Surrogate-model predictions (not calculations)

[ML-DFT (r2SCAN)] Cu5Au3Te in Pa-3, cubic: bare plasma frequency ωpl = 3.44 eV
[ML-DFT (r2SCAN)] AgCuOOs in Immm, orthorhombic: bare plasma frequency ωpl = 4.54 eV
[ML-DFT (r2SCAN)] Mo3NiB3 in Cmcm, orthorhombic: bare plasma frequency ωpl = 3.72 eV
[ML-DFT (r2SCAN)] LaAl4InNi5Pt3 in Imm2, orthorhombic: bare plasma frequency ωpl = 3.53 eV
[ML-DFT (r2SCAN)] Pt3Te2 in R-3m, rhombohedral: bare plasma frequency ωpl = 5.31 eV
[ML-DFT (r2SCAN)] Ni2Cu2GaZn2 in C2/m, monoclinic: bare plasma frequency ωpl = 6.51 eV
[ML-DFT (r2SCAN)] ScZrOs2Sb2 in I-42d, tetragonal: bare plasma frequency ωpl = 3.17 eV
[ML-DFT (r2SCAN)] Ca3Ir4Mg2 in C2/m, monoclinic: bare plasma frequency ωpl = 2.63 eV
[ML-DFT (r2SCAN)] CeMnFeB6 in C2/m, monoclinic: bare plasma frequency ωpl = 1.53 eV
[ML-DFT (r2SCAN)] Ti4Al4Co21Ru3 in P2/c, monoclinic: bare plasma frequency ωpl = 2.56 eV
[ML-DFT (r2SCAN)] NiAu3 in Pm-3m, cubic: bare plasma frequency ωpl = 5.42 eV
[ML-DFT (r2SCAN)] MgIr2Cu in Fm-3m, cubic: bare plasma frequency ωpl = 7.14 eV
[ML-DFT (r2SCAN)] Y4CoPd11 in Imm2, orthorhombic: bare plasma frequency ωpl = 2.95 eV
[ML-DFT (r2SCAN)] LaAuIn5 in P4/mmm, tetragonal: bare plasma frequency ωpl = 5.43 eV
[ML-DFT (r2SCAN)] FeNiSb in P-62m, hexagonal: bare plasma frequency ωpl = 2.33 eV
[ML-DFT (r2SCAN)] La3Sc3In2Ag in P1, triclinic: bare plasma frequency ωpl = 1.49 eV
[ML-DFT (r2SCAN)] CaIrO3 in R-3c, rhombohedral: bare plasma frequency ωpl = 2.28 eV
[ML-DFT (r2SCAN)] Sc3WC2Te2 in P3m1, trigonal: bare plasma frequency ωpl = 2.88 eV
[ML-DFT (r2SCAN)] SmOs4P12 in Im-3, cubic: bare plasma frequency ωpl = 1.80 eV
[ML-DFT (r2SCAN)] CaLaAgAl in F-43m: bare plasma frequency ωpl = 3.99 eV
[ML-DFT (r2SCAN)] SrMg2In3 in P63/mmc: bare plasma frequency ωpl = 4.75 eV
[ML-DFT (r2SCAN)] Ba6IrPt in R-3, rhombohedral: bare plasma frequency ωpl = 2.02 eV
[ML-DFT (r2SCAN)] TiMnFeBe in F-43m: bare plasma frequency ωpl = 3.99 eV
[ML-DFT (r2SCAN)] TiRhIrGa in I-4m2: bare plasma frequency ωpl = 4.84 eV
[ML-DFT (r2SCAN)] RhPd3Zn4 in Pmmm: bare plasma frequency ωpl = 5.46 eV
[ML-DFT (r2SCAN)] Ti2N in P-31m, trigonal: plasma energy ħω_p (r2SCAN) = 3.30 eV
[ML-r2SCAN, from the Fermi surface] SrNb4Sn2O7 in P4mm, tetragonal: mean plasma frequency = 2.95 eV
[ML-DFT (r2SCAN)] Fe3CoNi4 in P4/mmm, tetragonal: bare plasma frequency ωpl = 6.58 eV
[ML-DFT (r2SCAN)] SrIr2PdSn4 in R-3m, rhombohedral: bare plasma frequency ωpl = 4.41 eV
[ML-DFT (r2SCAN)] La2YAuC in P4/mmm, tetragonal: bare plasma frequency ωpl = 3.36 eV
[ML-DFT (r2SCAN)] Pd9AuZn2 in P4/mmm: bare plasma frequency ωpl = 5.02 eV
[ML-DFT (r2SCAN)] RuPdGa2 in Pmma, orthorhombic: bare plasma frequency ωpl = 4.79 eV